Surrogate-model predictions

According to ML-predicted r2SCAN+rVV10, Ir₃Si₄(100) [Pnma] on TiS₂(0001) [P3̄m1] (remark: this method failed a lab check: work of separation) has a work of separation of 1.24 J/m². According to ML-predicted r2SCAN+rVV10, GeTe(100) [Fm3̄m] on Mg₂NF(001) [I4₁/amd] has a work of separation of 1.01 J/m². According to ML-predicted r2SCAN+rVV10, P6422 TaSi2(10-10) on P42/mnm MoO2(001) has a work of separation of 2.79 J/m². According to ML-predicted r2SCAN+rVV10, Ba₂PbO₄(112) [I4/mmm] on SrO(100) [Fm3̄m] has a work of separation of 0.66 J/m². According to ML-predicted r2SCAN+rVV10, W(110) [Im3̄m] on Cu₃NbS₄(110) [P4̄3m] (remark: this method failed a lab check: work of separation) has a work of separation of 1.96 J/m². According to ML-predicted r2SCAN+rVV10, Ca(111) [Fm3̄m] on KAlF₄(001) [P4/mbm] (remark: this method failed a lab check: work of separation) has a work of separation of 0.07 J/m². At the ML-predicted r2SCAN+rVV10 level, Zr(101̄0) [P6₃/mmc] on ZrO₂(100) [Pca2₁] (remark: this method failed a lab check: work of separation) shows a work of separation of 2.5 J/m². According to ML-predicted r2SCAN+rVV10, Fe(111) [Im3̄m] on Sr₂Si(100) [Pnma] (remark: this method failed a lab check: work of separation) has a work of separation of 1.86 J/m².